# A fitted model's guesses for real and hypothetical materials (not simulated directly)

According to ML-DFT-HSE06, the (110) surface of FrLi2BO3 (Pmmn) (from the bulk band edges) has an ionization energy of 4.52 eV. According to ML-DFT-HSE06, the (10-11) surface plane of LaAlF6 (lanthanum aluminum fluoride) (R-3m) (from the bulk band edges) has an ionization energy of 10.60 eV. According to ML-DFT-HSE06, the (131) surface of BaHgSe2 (Pca21) (from the bulk band edges) has an ionization energy of 5.34 eV. According to ML-DFT-r2SCAN, the (100) surface plane of HgBeS2 (mercury beryllium sulfide) (I-42d) (from the bulk band edges) has an ionization energy of 6.27 eV. At the ML-DFT-HSE06 level, the (001) surface plane of SrCaMn2O6 (strontium calcium manganese oxide) (P42/ncm) (from the bulk band edges) shows an ionization energy of 5.76 eV. According to ML-r2SCAN+rVV10, the Ge1 O1(011) surface (Pnma) (from the bulk band edges) has an ionization energy of 5.13 eV. According to ML-DFT-HSE06, the (101) surface of Mg2Cd2Te3Se (C2) (from the bulk band edges) has an ionization energy of 6.15 eV. According to ML-r2SCAN+rVV10, the Ge1 Sb1 Se3(0001) surface (R-3) (from the bulk band edges) has an ionization energy of 5.04 eV. At the ML-DFT-HSE06 level, the Ge2 O1 S2 Sr1(031) surface (Pmmn) (from the bulk band edges) shows an ionization energy of 5.08 eV. At the ML-DFT-HSE06 level, the (110) surface plane of BeAl4O7 (beryllium aluminum oxide) (C2/c) (from the bulk band edges) shows an ionization energy of 8.00 eV. At the ML-DFT-r2SCAN level, the C14H13NOS(10-2) surface (P21) (from the bulk band edges) shows an ionization energy of 5.27 eV. At the ML-DFT-r2SCAN level, the Al5 H1 Se12 Zr2(010) surface (Pbam) (from the bulk band edges) shows an ionization energy of 6.02 eV. At the ML-DFT-r2SCAN level, the intermetallic Cs4GaAlBi4(001) surface (Pnma) (from the bulk band edges) shows an ionization energy of 2.64 eV. At the ML-DFT-r2SCAN level, the (10-1) surface of NdB3O6 (C2/c) (from the bulk band edges) (remark: 4f levels left out) shows an ionization energy of 6.99 eV. At the ML-r2SCAN+U level, the (001) surface of BaSnB2O5 (P21/c) (from the bulk band edges) shows an ionization energy of 5.30 eV. At the ML-DFT-HSE06 level, the (311) surface of Nd2Mo3O12 (Pbcn) (from the bulk band edges) (remark: 4f levels left out) shows an ionization energy of 8.96 eV. According to ML-r2SCAN+rVV10, the B1 K3 S3(10-1) surface (P21/c) (from the bulk band edges) has an ionization energy of 3.81 eV. At the ML-DFT-r2SCAN level, the monoclinic LuOF(001) surface (from the bulk band edges) shows an ionization energy of 7.26 eV. According to ML-DFT-HSE06, the Nd1 Rb1 Se4 Si1(10-1) surface (P21) (from the bulk band edges) (remark: 4f levels left out) has an ionization energy of 5.18 eV. According to ML-DFT-r2SCAN, the F8 Te1 V2(001) surface (I222) (from the bulk band edges) has an ionization energy of 7.21 eV. At the ML-DFT-HSE06 level, the (001) surface plane of GdCl3 (gadolinium chloride) (Cmcm) (from the bulk band edges) shows an ionization energy of 8.79 eV. At the ML-DFT-r2SCAN level, the (100) surface plane of MgZrN2 (magnesium zirconium nitride) (P4/nmm) (from the bulk band edges) shows an ionization energy of 4.06 eV. According to ML-DFT-HSE06, the Eu1 K1 O9 Ra1 Te1 W1(1-11) surface (P-1) (from the bulk band edges) has an ionization energy of 7.26 eV. At the ML-DFT-r2SCAN level, the (011) surface plane of MgUSn2O8 (magnesium uranium tin oxide) (Cmcm) (from the bulk band edges) shows an ionization energy of 7.66 eV. According to ML-r2SCAN+rVV10, the Ge1 S3 Si1(100) surface (P21/c) (from the bulk band edges) has an ionization energy of 6.00 eV. According to ML-DFT-HSE06, the Ca1 S6 Sr2 Te1(0001) surface (R-3m) (from the bulk band edges) has an ionization energy of 5.65 eV. According to ML-DFT-HSE06, the (110) surface of La2CuO4 (P4/ncc) (from the bulk band edges) has an ionization energy of 4.42 eV. At the ML-DFT-HSE06 level, the (010) surface plane of ScInBi2O6 (scandium indium bismuth oxide) (Cm) (from the bulk band edges) shows an ionization energy of 6.47 eV. At the ML-DFT-r2SCAN level, the Ge1 O6 Ru1 Si1(100) surface (P-43m) (from the bulk band edges) shows an ionization energy of 7.01 eV. According to ML-r2SCAN+U+rVV10, the (100) surface of YMo3O11 (P21) (from the bulk band edges) has an ionization energy of 8.35 eV. At the ML-DFT-r2SCAN level, the (100) surface plane of Mg3YN3 (magnesium yttrium nitride) (P4/mmm) (from the bulk band edges) shows an ionization energy of 3.23 eV. According to ML-DFT-HSE06, the (101) surface of MgIn2SiN4 (I-42m) (from the bulk band edges) has an ionization energy of 5.53 eV.